Q: What does ML-r2SCAN+U and HSE06 give for Mg₂SnPdO₆ in P1, No. 1?
A: The ε0 − ε∞ is 6.0.

Task: estimate the ML-r²SCAN result for BaRa₂SnIrO₁₂ in Cc, No. 9.
Answer: predicted volume deformation potential of the minimum direct band gap 0.33 eV

Task: estimate the ML-r2SCAN+rVV10 result for LiF(100) [Fm3̄m] deposited on SiO₂(011̄1) [P3₂21].
Answer: interface dipole (ID) -2.53 eV

Task: estimate the ML-r2SCANh result for Ag₇Li₄CrSi₄S₁₆ in P1, No. 1.
Answer: site magnetic moment (max.) 2.52 μ_B